Output of a DFT surrogate for real and hypothetical materials

ML-r2SCAN+rVV10 with HSE06 band edges predicts that SrMoO4(001) with a Cu(001) overlayer has a Schottky barrier to the conduction band of 0.8 eV.
ML-r2SCAN+rVV10 with HSE06 band edges predicts that Pb-terminated PbTiO3(100) with a Cr(110) overlayer has a Schottky barrier to the conduction band of 0.6 eV.
ML-r2SCAN+rVV10 with HSE06 band edges gives YAlO3(100) with a Fe(110) overlayer a Schottky barrier to the conduction band of 3.0 eV.
ML-r2SCAN+rVV10 with HSE06 band edges predicts that LaAlO3(10−10) with a Ba(110) overlayer has a Schottky barrier to the conduction band of 0.7 eV.
ML-r2SCAN+rVV10 with HSE06 band edges gives PbF2(111) with a Cu3Au(111) overlayer a Schottky barrier to the conduction band of 2.4 eV.
ML-r2SCAN+rVV10 with HSE06 band edges gives TeO2(101) with a Mo(110) overlayer a Schottky barrier to the conduction band of 1.8 eV.
ML-r2SCAN+rVV10 with HSE06 band edges gives layered boron nitride-type BN(0001) with a Ta(110) overlayer a Schottky barrier to the conduction band of 3.3 eV.
ML-r2SCAN+rVV10 with HSE06 band edges gives NaF(110) with a CuZn(110) overlayer a Schottky barrier to the conduction band of 3.4 eV.
ML-r2SCAN+rVV10 with HSE06 band edges gives quartz-type GeO2(0001) with a Cr(110) overlayer a Schottky barrier to the conduction band of 0.9 eV.
ML-r2SCAN+rVV10 with HSE06 band edges predicts that PbWO4(101) with a Co(0001) overlayer has a Schottky barrier to the conduction band of 1.9 eV.
ML-r2SCAN+rVV10 with HSE06 band edges predicts that Ni(111) on Bi2O3(010) (bismite structure) has a Schottky barrier to the conduction band of 1.3 eV.
ML-r2SCAN+rVV10 with HSE06 band edges gives LiYF4(101) with an Ag(001) overlayer a Schottky barrier to the conduction band of 3.9 eV.
ML-r2SCAN+rVV10 with HSE06 band edges predicts that Al-terminated LiAlO2(101) with a Pd(111) overlayer has a Schottky barrier to the conduction band of 3.7 eV.
ML-r2SCAN+rVV10 with HSE06 band edges predicts that KBr(001) with a Ni(001) overlayer has a Schottky barrier to the conduction band of 1.9 eV.
ML-r2SCAN+rVV10 with HSE06 band edges gives Cu(001) on KTaO3(110) (cubic perovskite structure) a Schottky barrier to the conduction band of -0.4 eV.
ML-r2SCAN+rVV10 with HSE06 band edges predicts that Zr-terminated SrZrO3(010) with a Sn(100) overlayer has a Schottky barrier to the conduction band of 1.7 eV.